Predictions of a model fitted to DFT for known or invented materials (not first-principles results).

ML-r2SCAN+U run on MoAlSc₂O₆ (space group #146), temp. 300 K finished: κ_lat without phonon-isotope scattering = 13.1 W/m·K
ML-r2SCAN+rVV10 run on Mg8Cd7HgSe16 (space group P2/c), at 300 K finished: κ_lat without phonon-isotope scattering = 1.36 W/m·K